Predictions of a model fitted to DFT for known or invented materials (not simulated directly).

With ML-DFT (r2SCAN), we obtain for Rb₂MgCdF₆ in #160 a phonon free energy Fph(200 K) of 19.0 meV atom⁻¹. With ML-DFT (r2SCAN), we obtain for FeS₂O₂ in #74 a phonon free energy Fph(200 K) of 45.2 meV atom⁻¹. Calculations on Bi₃VO₆ in #36 with ML-DFT (r2SCAN) yield a phonon free energy Fph(200 K) of 31.5 meV atom⁻¹. With ML-r²SCAN+U, we obtain for RbNa2La3O6 in P3m1 a phonon free energy Fph(200 K) of 23.2 meV atom⁻¹. Calculations on calcium disilicide in #166 with ML-DFT (r2SCAN) yield a phonon free energy Fph(200 K) of 32.1 meV atom⁻¹. With ML-DFT (r2SCAN), we obtain for CaPb(SO₄)₃ in #161 a phonon free energy Fph(200 K) of 76.0 meV atom⁻¹. With ML-DFT (r2SCAN), we obtain for ZnSF in C2 a phonon free energy Fph(200 K) of 22.5 meV atom⁻¹. With ML-r²SCAN+rVV10, we obtain for SbO₂(O₂) in #12 a phonon free energy Fph(200 K) of 57.1 meV atom⁻¹.